Estimates, from a fitted model

For each compound: ML-estimated elastic constant C11 [GPa]; ML-estimated thermal conductivity κ [W/(m K)]; ML-estimated mean atomic volume [Å³]
PbTe0.2Rh0.8 = 140 12 21.8
OS3 = 20 2.9 22.3
Ho0.99La0.01 = 77 10 31.3
CaTlF3 = 90 1.4 17.35
Nb0.7Mo0.3 = 300 66 17.16
Au0.6In0.4 = 120 44 20.1
Fe0.3Mn0.7 = 170 11 12.12
cubic perovskite rubidium calcium trichloride = 56 1.6 30.5
CoNb2O9Sr3 = 240 1.9 12.77
MnCoPd = 190 39 13.63
Sr0.06La1.94CuO4 (space group I4/mmm) = 260 4.0 13.87
In0.2Al0.8F3 (space group R-3c) = 90 6.4 11.58
AgBiCl6K2 = 40 0.42 29.3
Mn1.02Nb1.98 = 290 21 15.92
LaCr2Si2C0.99S0.01 = 290 7.0 14.79
Ni0.05Ge0.95 = 120 20 20.0